Learned estimates of DFT results (not first-principles results).

a-SnO2-In2O3-ZrO2 (molar ratio 61.9:19:19) was studied in ML-r2SCAN+rVV10 (remark: a learned potential made the glass), where its mass density (ρ) equals 6.48 g cm⁻³.
a-Sn0.63Ga0.24In0.13O1.815 was studied in ML-r2SCAN+rVV10 (remark: a learned potential made the glass), where its mass density (ρ) equals 6.40 g cm⁻³.
Within ML-r2SCAN+rVV10, a-La2O3-HfO2-TiO2 (molar ratio 24.2:39.8:36) (remark: a learned potential made the glass) is found to have a mass density (ρ) of 6.63 g cm⁻³.
Within ML-r2SCAN+rVV10, a-WO3-ZrO2 (molar ratio 65:35) (remark: a learned potential made the glass) is found to have a mass density (ρ) of 5.44 g cm⁻³.
Within ML-r2SCAN+rVV10, a-ZrO2-SiO2-Lu2O3-Y2O3 (molar ratio 52.9:29.4:10.6:7.1) (remark: a learned potential made the glass) is found to have a mass density (ρ) of 5.36 g cm⁻³.
Within ML-r2SCAN+rVV10, a-ZnO-In2O3-SiO2-ZrO2 (molar ratio 50.9:15.6:22:11.6) (remark: a learned potential made the glass) is found to have a mass density (ρ) of 5.31 g cm⁻³.
Within ML-r²SCAN, Sc51Pt25P24 metallic glass (remark: a learned potential made the glass) is found to have a mass density (ρ) of 7.12 g cm⁻³.
a-Ta2O5-GeO2-TiO2 (23.3 mol% GeO2 and 10 mol% TiO2, balance Ta2O5) was studied in ML-r2SCAN+rVV10 (remark: a learned potential made the glass), where its mass density (ρ) equals 6.87 g cm⁻³.
amorphous P78B11Ta11 was studied in ML-r²SCAN (remark: a learned potential made the glass), where its mass density (ρ) equals 4.76 g cm⁻³.
a-Y0.84Zr0.1Na0.06O0.94N0.37 was studied in ML-r2SCAN+rVV10 (remark: a learned potential made the glass), where its mass density (ρ) equals 5.00 g cm⁻³.
a-P64B21Fe15 was studied in ML-r²SCAN (remark: a learned potential made the glass), where its mass density (ρ) equals 4.18 g cm⁻³.
Within ML-r2SCAN+rVV10, a-Nb2O5-Lu2O3-HfO2 (molar ratio 46.7:20:33.3) (remark: a learned potential made the glass) is found to have a mass density (ρ) of 6.36 g cm⁻³.
a-Ga48Te45In7 was studied in ML-r2SCAN+rVV10 (remark: a learned potential made the glass), where its mass density (ρ) equals 5.51 g cm⁻³.
a-ZrO2-TiO2-SnO2-Al2O3 (molar ratio 34.7:34.7:28.6:2) was studied in ML-r2SCAN+rVV10 (remark: a learned potential made the glass), where its mass density (ρ) equals 5.22 g cm⁻³.
Within ML-r2SCAN+rVV10, a-MgO-HfO2-ZrO2-WO3 (molar ratio 42:40:14:4) (remark: a learned potential made the glass) is found to have a mass density (ρ) of 6.71 g cm⁻³.
Within ML-r2SCAN+rVV10, amorphous Si71Hf13Zr8Al8 oxynitride with 38% N (remark: a learned potential made the glass) is found to have a mass density (ρ) of 3.89 g cm⁻³.